Properties predicted by machine learning for materials that may not exist (not calculations).

strontium calcium lanthanum sulfide (SrCaLa₄S₈) (R3m, rhombohedral) / ML-r2SCAN+rVV10 / highest phonon frequency 329 cm-1
As3 P1 Sn2 Zn2 (C2, monoclinic) / ML-r2SCAN+rVV10 / Debye temperature of the mean phonon frequency 334 K
B1 Ge3 O8 (C2, monoclinic) / ML-r2SCAN+U / Debye temperature of the mean phonon frequency 928 K
Ac3 Ba2 Fe3 O15 Ti2 (Cmmm, orthorhombic) / ML-r2SCAN+U / distance to the next conduction band of its spin 0.02 eV
Cu2 Ni7 Pd5 Pt6 W1 (Immm, orthorhombic) / ML-r²SCAN / resistivity times mean free path along worst axis 18.2 ×10⁻¹⁶ Ω m²
BaLa2InO (P4/mmm) / ML-r2SCAN+rVV10 (remark: probably metallic, and in good metals electrons carry most of the heat) / minimum lattice thermal conductivity 0.518 W/(m K)
CsErW2O8 (P2/c) / ML-r²SCAN (remark: 4f levels left out) / gap slope with pressure 6 meV/GPa
Sc-Au compound Sc₂Au₃ (I4/mmm, tetragonal) / ML-r²SCAN / net moment 0.000 μB per atom
Ca-Zr-Ir compound CaZr₃Ir₄ (Pn3̄m, cubic) / ML-r²SCAN / interband ε2 (1.25 eV) 21.1
La-Pt-Al-Sn compound La₂Pt₃Al₄Sn (P4̄m2, tetragonal) / ML-r²SCAN / elastic constant (C13) 95 GPa
scandium iridium boride (Sc₂Ir₅B₄) (Fmmm, orthorhombic) / ML-r²SCAN / lowest plasmon 19.1 eV
francium phosphide (FrP₅) (Pmc2₁, orthorhombic) / ML-r²SCAN / elastic constant (C13) 10 GPa